Estimated by a model fitted to DFT

| Crystal | Method | Work of separation [J/m²] |
|---|---|---|
| HfMo2 (100) on Zr3Si (100) | ML-estimated r2SCAN+rVV10 | 4.5 |
| P-31m CdAs2O6(10-11) on Pnna BiNbO4(110) | ML-estimated r2SCAN+rVV10 | 1.26 |